Surrogate-model predictions

At the ML-estimated r²SCAN+rVV10 level, the MgPd(110)/SrPd2(110) interface shows a work of separation of 2.29 J/m².
According to ML-estimated r²SCAN+rVV10, the Cu2GeTe3(010)/PbClF(001) interface (remark: this method failed a lab check: work of separation) has a work of separation of 0.22 J/m².
At the ML-estimated r²SCAN+rVV10 level, the Ag2BaSnS4(100)/La2O2Se(0001) interface shows a work of separation of 0.57 J/m².
According to ML-estimated r²SCAN+rVV10, the β-Co(111)/CaI2(0001) interface (remark: this method failed a lab check: work of separation) has a work of separation of 0.33 J/m².
At the ML-estimated r²SCAN+rVV10 level, the In(101)/ScB12(111) interface shows a work of separation of 2.07 J/m².
At the ML-estimated r²SCAN+rVV10 level, the PdCoO2(0001)/SeO2(100) interface (remark: this method failed a lab check: work of separation) shows a work of separation of 1.76 J/m².
According to ML-estimated r²SCAN+rVV10, the TiW(110) [bcc (110)]/HfSe3(001) interface (remark: this method failed a lab check: work of separation) has a work of separation of 3.19 J/m².
According to ML-estimated r²SCAN+rVV10, the Ni5Ge3(110)/Y3Ge4(001) interface has a work of separation of 2.55 J/m².